Approximate values: calculated results with some random noise added.

Using approximate HSE06 hybrid DFT, we find that the binding energy (positive if they attract) (Ti_Si(0) + N_i(0) → Ti_Si–N_i(0)) for the complex formed by Ti at the Si position and N in an interstitial position in 4H-silicon carbide (remark: Ti_Si–N_i can rearrange into a lower defect; N_i can rearrange into a lower defect) is about 1.00 eV.
Next is P hopping between interstitial positions in bixbyite yttrium oxide (Ia-3, no. 206, -1 charge state), where approximate r2SCAN meta-GGA puts the migration barrier (in all three dimensions) at 1.29 eV.
Approximate HSE06 hybrid DFT migration barrier (in all three dimensions) for V_Si-mediated Sn_Si diffusion in 3C-silicon carbide (F-43m, no. 216, +1 charge state, unpaired electrons: 1): 8.09 eV.
Approximate HSE06 hybrid DFT binding energy (positive if they attract) (between neutral defects) for the complex formed by Al at the Hf position and an O-site vacancy in ferroelectric orthorhombic hafnium oxide: about 3.41 eV.
Here the binding energy (positive if they attract) (Ca_Hf(0) + La_Hf(-1) → Ca_Hf–La_Hf(-1)) for the complex formed by Ca at the Hf position and La at the Hf position in monoclinic hafnium oxide (P21/c, no. 14) (remark: the host may rearrange around Ca_Hf–La_Hf(-1); the host may rearrange around Ca_Hf(0)) is given by approximate r2SCAN meta-GGA as 0.6 eV.
Within approximate r2SCAN meta-GGA, the activation energy of diffusion for V_Ti-mediated Re_Ti diffusion in hcp titanium (P63/mmc, no. 194) comes to 2.77 eV.
